Machine-learning estimates, not calculations

We ran surrogate r2SCAN+rVV10 on B20 PdGa(100) covered by tetragonal TiAl3(101) and found that its work of separation is 2.93 J/m^2.
When rhombohedral SbI3(01-12) covered by trigonal Ta2C(01-11) is calculated with surrogate r2SCAN+rVV10 (remark: this method failed a lab check: work of separation), the work of separation is 1.82 J/m^2.
When Im-3m Ta(100) on I4/mmm Bi2O2Se(112) is calculated with surrogate r2SCAN+rVV10 (remark: this method failed a lab check: work of separation), the work of separation is 3.39 J/m^2.
When β-Mo2N(001) covered by tetragonal ZrH2(101) is calculated with surrogate r2SCAN+rVV10, the work of separation is 3.04 J/m^2.
When P63/mmc Ru(10-11) on P4/mcc NbTe4(110) is calculated with surrogate r2SCAN+rVV10, the work of separation is 2.36 J/m^2.
When face-centered cubic Ag(111) covered by L12 HfIr3(111) is calculated with surrogate r2SCAN+rVV10, the work of separation is 3.36 J/m^2.
We ran surrogate r2SCAN+rVV10 on hexagonal Sc2O2S(0001) covered by tetragonal Zr2Ni(110) (remark: this method failed a lab check: work of separation) and found that its work of separation is 1.81 J/m^2.
When tetragonal Zr2Ni(211) covered by α-W(110) is calculated with surrogate r2SCAN+rVV10, the work of separation is 4.97 J/m^2.